Estimated by a model fitted to DFT

4H-SiC, As_Si-Se_C complex
functional: ML-predicted HSE06
binding energy of the complex formed via As_Si(+1) + Se_C(+1) → As_Si–Se_C(+2): -0.29 eV

HfO2 in Pca21, P on Hf's site next to Ta on Hf's site
functional: ML-predicted HSE06
remark: shallow levels aren't counted
transition level above valence band (0/-1): 4.8 eV

rutile GeO2, Ba replacing a Ge atom paired with a Ca atom occupying a Ge site
functional: ML-predicted HSE06
binding energy (positive if they attract) (between neutral defects): 2.32 eV

zinc-blende InP, carbon atom occupying an indium site next to oxygen replacing a phosphorus atom
functional: ML-predicted HSE06
remark: shallow levels aren't counted
ε(+1/0) above the valence band maximum: 0.85 eV

diamond cubic silicon in Fd3̄m, defect pair of an interstitial oxygen atom and an interstitial vanadium atom
functional: estimated HSE06
remark: shallow levels aren't counted
double donor level (2+/+) below Ec: 0.92 eV

BN, Pt_i in the +2 charge state, hexagonal
functional: surrogate r2SCAN
migration energy: 0.57 eV

β-Ga2O3, +2 state of C_O–V_O pair
functional: ML-estimated r2SCAN
energy barrier for diffusion (excluding formation): 2.14 eV

bixbyite In2O3 in Ia-3, nearest-neighbour pair of a single F interstitial and Ba on the In sublattice
functional: ML-estimated HSE06
E_B (neutral): 0.89 eV